| compound | space group | system | method | result |
|---|---|---|---|---|
| Pt2ZrAl(101) | #123 | - | ML-r2SCAN | electron work function 4.3 eV |
| NiPt2GaB | #123 | - | ML-r2SCAN | bulk modulus B 207 GPa |
| CaMgAlPN4(010) | #7 | from the bulk band edges | ML-r2SCAN | ionization potential 4.3 eV |
| monolayer MoTe2 on a MoSi2(110) electrode | - | - | ML-r2SCAN+rVV10 | work of separation without relaxation 0.9 J/m^2 |